| Formula | Symmetry | Case | Functional | Remark | Result |
|---|---|---|---|---|---|
| Al4 P6 S18 | C2 | Cl atom occupying a S lattice site | ML-r²SCAN+rVV10 with HSE06 band edges | further charges may be stable | transition level above valence band (+1/0) 1.85 eV |
| monolayer SnSe2 on Ru(11-20) | - | - | ML-r²SCAN+rVV10 with HSE06 band edges | this method failed a lab check | electron barrier 0.32 eV |